{"formula": "SrLaCu8", "sg": "P3121", "xc": "ML-DFT-r2SCAN", "K0 [GPa]": 84}
{"formula": "a-Si₀.₆₄Ta₀.₃₆O₁.₆₁₃N₀.₃₇₈", "xc": "ML-DFT-HSE06", "remark": "a learned potential made the glass", "estimated energy gap including band tails [eV]": 3.61}
{"formula": "Sc₉V₂Si₉", "sg": "Pnma, No. 62", "xc": "ML-DFT-r2SCAN", "estimated Eg [eV]": 0.00}
{"formula": "(011̄8)-oriented BaTi₂N₂ surface", "sg": "R3̄m, No. 166", "xc": "ML-DFT-r2SCAN", "E_vac − EF [eV]": 2.28}
{"formula": "single-layer BiOCl/HfN(100)", "xc": "ML-r2SCAN+rVV10", "unrelaxed W_sep [J/m²]": 1.18}
{"formula": "BeAu–Si(110) interface", "xc": "ML-DFT-r2SCAN", "γ_int [J/m²]": 0.78}
{"formula": "C₄H₁₄B₅NO₁₁", "sg": "P1̄, No. 2", "case": "at T = 300 K", "xc": "ML-DFT-r2SCAN", "lattice thermal conductivity without isotope scattering [W/m-K]": 1.83}
{"formula": "La₄Bi₂Sb₃Te₂", "sg": "R3̄m, No. 166", "xc": "ML-r2SCAN+rVV10", "G [GPa]": 22.7}
{"formula": "bilayer CdPTe3", "xc": "ML-r2SCAN+rVV10", "remark": "this method failed a lab check", "reversible work of separation per unit interface area [J/m²]": 0.271}
{"formula": "BaCd2Te3", "sg": "Pmn21", "case": "at 300 K", "xc": "ML-r2SCAN+rVV10", "lattice thermal conductivity without isotope scattering [W/m-K]": 0.61}
{"formula": "ZnBiAs", "sg": "Pmn21", "xc": "ML-r2SCAN+rVV10", "E_form [eV per atom]": -0.03}
{"formula": "ScOs₂Cd", "sg": "Fm3̄m, No. 225", "case": "neutral Os vacancy (VOs), osmium-rich environment", "xc": "ML-DFT-r2SCAN", "formation energy [eV]": -0.29}
{"formula": "amorphous Al42Li25Si19P14 oxide", "xc": "ML-r2SCAN+rVV10", "remark": "a learned potential made the glass", "elastic modulus [GPa]": 85}
{"formula": "Zn₀.₀₆₂₅Cd₀.₉₃₇₅Te/Hg₀.₃₇₅Cd₀.₆₂₅Te heterojunction on a (110) CdTe substrate", "xc": "ML-HSE06+SOC", "remark": "this method failed a lab check", "conduction band offset of Hg₀.₃₇₅Cd₀.₆₂₅Te with respect to Zn₀.₀₆₂₅Cd₀.₉₃₇₅Te [eV]": -0.47}
{"formula": "(101̄4)-oriented ScBO₃ surface", "sg": "R3̄c, No. 167", "case": "from the bulk band edges", "xc": "ML-DFT-r2SCAN", "VBM depth below vacuum [eV]": 7.58}
{"formula": "single-layer WSSe (Se side down)/Td-WTe₂", "xc": "ML-r2SCAN+rVV10", "unrelaxed W_sep [J/m²]": 0.27}